Estimated by a model fitted to DFT

{"formula": "orthorhombic HfO₂ (hafnium oxide)", "sg": "Pca2₁, No. 29", "case": "pair made of potassium on the hafnium site and strontium on the hafnium site", "xc": "ML-HSE", "pairing energy (K_Hf⁻¹ + Sr_Hf⁻² → (K_Hf–Sr_Hf)⁻³, > 0 is attractive) [eV]": 0.33}
{"formula": "wurtzite GaN", "sg": "P63mc", "case": "P on Ga's site next to interstitial K", "xc": "ML-HSE", "pairing energy (P_Ga⁺² + Kᵢ⁺¹ → (P_Ga–Kᵢ)⁺³, > 0 is attractive) [eV]": -0.87}